Values estimated by a neural network for real and hypothetical materials (not simulated directly):

With an ML model of a dielectric-dependent hybrid with spin–orbit coupling, we obtain for a β-Al0.5In0.25Ga1.25O3/β-Al0.75Ga1.25O3 heterostructure, pseudomorphic on β-Al0.25In0.25Ga1.5O3(010) (remark: this method failed a lab check) a conduction band offset Ec(second layer) − Ec(first layer) of 0.50 eV. Calculations on a BaSnO3/Ba0.5Pb0.5SnO3 heterostructure, pseudomorphic on SrTiO3(001) with an ML model of a dielectric-dependent hybrid with spin–orbit coupling (remark: this method failed a lab check) yield a conduction band offset Ec(second layer) − Ec(first layer) of 0.16 eV.